In0.0625Al0.5625Ga0.375As/GaAs heterostructure, pseudomorphic on Si0.25Ge0.75(001) by ML-HSE06 + SOC (remark: this method failed a lab check) → valence-band edge of the first layer above that of the second layer -0.28 eV
(1 0 0)-oriented Au3Mo3In7Se2S16 surface (P21/c) by ML-r2SCAN+rVV10 → valence band maximum below the vacuum level 5.80 eV
Au16Pd3Cu8Fe6 (Fmmm) by ML-DFT-r2SCAN → plasma frequency 4.86 eV
SrMg9Al3 (C2/m) by ML-DFT-r2SCAN → estimated band gap 0.00 eV